# Machine-learning estimates for materials that may not exist (not calculations)

CP2 in P21/c | ML-r²SCAN shifted to the HSE06 gap | long-wavelength refractive index 2.94
triclinic W₃In₃Hf₂Sr₅N₁₅ in P1̄ | ML-r²SCAN shifted to the HSE06 gap | long-wavelength refractive index 2.42
triclinic LaPSe₃S in P1̄ | ML-r²SCAN+rVV10 shifted to the HSE06 gap | long-wavelength refractive index 2.49
Cs4SrBr6 in R-3c | ML-r²SCAN+rVV10 shifted to the HSE06 gap | long-wavelength refractive index 1.67
cubic strontium magnesium thallium chloride (Sr₂Mg₃Tl₃₀Cl₄₀) in Fm3̄m | ML-r²SCAN+U+rVV10 shifted to the HSE06 gap | long-wavelength refractive index 1.99
tetragonal Sr₁₂Te₈Se₃S in I4/mmm | ML-r²SCAN+rVV10 shifted to the HSE06 gap | long-wavelength refractive index 2.27
orthorhombic InMnPuNa₃O₇ in Immm | ML-r²SCAN shifted to the HSE06 gap | long-wavelength refractive index 2.04
monoclinic Pb₂RbP₅O₁₅ in Pc | ML-r²SCAN shifted to the HSE06 gap | long-wavelength refractive index 1.70
tetragonal cesium gold carbide (CsAuC₂) in P4/mmm | ML-r²SCAN shifted to the HSE06 gap | long-wavelength refractive index 1.95
tetragonal ZnAg₂Ba₂O₂Se₂ in I4/mmm | ML-r²SCAN shifted to the HSE06 gap | long-wavelength refractive index 2.49
SrAuScTe3 in Cmcm | ML-r²SCAN+rVV10 shifted to the HSE06 gap | long-wavelength refractive index 3.22
Na3Mg5Sc3Re4W3N20 in Pc | ML-r²SCAN shifted to the HSE06 gap | long-wavelength refractive index 2.85
trigonal rubidium lead chromium chloride (RbPbCrCl₆) in P312 | ML-r²SCAN+U shifted to the HSE06 gap | long-wavelength refractive index 1.78
monoclinic cesium rubidium scandium fluoride (Cs₂Rb₄Sc₃F₁₅) in P2₁ | ML-r²SCAN shifted to the HSE06 gap | long-wavelength refractive index 1.454
orthorhombic radium calcium magnesium phosphide (RaCaMgP₂) in Cmc2₁ | ML-r²SCAN+rVV10 shifted to the HSE06 gap | long-wavelength refractive index 2.75
hexagonal neodymium silver tin sulfide (Nd₃AgSnS₇) in P6₃ | ML-r²SCAN shifted to the HSE06 gap | long-wavelength refractive index 2.60
monoclinic cadmium nickel oxide (CdNi₂O₄) in Cm | ML-r²SCAN+U shifted to the HSE06 gap | long-wavelength refractive index 2.74
orthorhombic barium chromium nitride (Ba₃CrN₄) in Pnma | ML-r²SCAN shifted to the HSE06 gap | long-wavelength refractive index 2.49
Ba3Np2ZrO9 in C2/m | ML-r²SCAN shifted to the HSE06 gap | long-wavelength refractive index 2.05
tetragonal TaSmTlKO₅ in P4/nmm | ML-r²SCAN shifted to the HSE06 gap | long-wavelength refractive index 2.07
orthorhombic Ca₂Ba₃As₂SO in P2₁2₁2₁ | ML-r²SCAN+rVV10 shifted to the HSE06 gap | long-wavelength refractive index 2.55
rhombohedral Pt₃Pd₃Ni₇In₃O₂₄ in R3 | ML-r²SCAN+U shifted to the HSE06 gap | long-wavelength refractive index 2.79
triclinic Ag₆Li₃Na₃As₄S₁₆ in P1 | ML-r²SCAN shifted to the HSE06 gap | long-wavelength refractive index 2.33
orthorhombic barium strontium tantalum oxide (BaSrTa₂O₇) in Immm | ML-r²SCAN shifted to the HSE06 gap | long-wavelength refractive index 2.01